Estimates, from a fitted model

compound | ML-estimated band gap E_g [electron volts]
Ba0.9Sr0.1C2 is 3.26
SrCuSbSe3 is 1.43
Ni0.98Zn0.02O is 3.83
BaYSi4P7 is 1.56
Na$_{0.9}$K$_{0.1}$F (#225) is 10.73
Bi3WCl3O6 is 2.99
K$_{0.99}$Rb$_{0.01}$GdF$_{4}$ is 9.14
CsS$_{0.05}$Cl$_{0.95}$ is 6.87
B$_{66}$Br$_{0.95}$O$_{0.05}$ is 1.91
Na2Zn3(SiS4)2 is 3.72
ZrScCuS$_{4}$ (#74) is 1.14
Ce$_{0.72}$La$_{0.28}$O$_{1.915}$ is 3.23
YCsMgSe$_{3}$ is 2.90
Cu$_{3}$NbS$_{3.5}$Se$_{0.5}$ is 2.46
Pr$_{2}$Tc$_{2}$O$_{6.6}$S$_{0.4}$ is 1.23
Bi$_{2}$SeBr$_{2}$O$_{11}$ is 3.79
I4/m Br1.2Cl4.8Cs2In2 is 2.76
BS$_{14}$ is 2.92
Ba2TmInSe5 is 2.27
Ba$_{2}$SrZn$_{6}$Sb$_{6}$ is 0.06
H$_{6}$C$_{2}$SeBr$_{2}$O (#14) is 3.30
Hg0.3Ca0.7O is 3.55
InAl$_{2}$As$_{3}$ is 1.94
Ba$_{0.998}$V$_{0.002}$O is 4.06